Machine-learning estimates, not calculations

| Formula | Functional | Remark | Work of separation [J/m²] |
|---|---|---|---|
| YIr2(111) on Ag2O(110) | ML-predicted r2SCAN+rVV10 | this method failed a lab check: work of separation | 3.9 |
| C2/c Ta6S(100) on Fd-3m Y2Ti2O7(110) | ML-predicted r2SCAN+rVV10 | this method failed a lab check: work of separation | 1.5 |
| P6322 Ni3N(0001) on Fddd RuGa2(001) | ML-predicted r2SCAN+rVV10 | this method failed a lab check: work of separation | 4.41 |
| Nb4AlC3(0001) on HfGeTe4(010) | ML-predicted r2SCAN+rVV10 | this method failed a lab check: work of separation | 2.1 |
| I-4 ZnGa2Se4(100) on I41/amd In2S3(001) | ML-predicted r2SCAN+rVV10 | - | 0.21 |
| PtSn(10-10) on ZrAl3(001) | ML-predicted r2SCAN+rVV10 | - | 2.06 |
| HfN(100) on CaO2(001) | ML-predicted r2SCAN+rVV10 | this method failed a lab check: work of separation | 5.63 |
| P3121 AlAsO4(0001) on R-3m YOF(0001) | ML-predicted r2SCAN+rVV10 | - | 0.87 |
| NiAl(110) on SrNb4O6(001) | ML-predicted r2SCAN+rVV10 | - | 1.53 |
| RuO2(101) on TaBO4(110) | ML-predicted r2SCAN+rVV10 | this method failed a lab check: work of separation | 1.64 |
| P3121 Te(10-10) on Cmcm CaSO4(001) | ML-predicted r2SCAN+rVV10 | - | 0.21 |
| NdMg2(111) on Ca2Pt3O8(0001) | ML-predicted r2SCAN+rVV10 | this method failed a lab check: work of separation | 2.92 |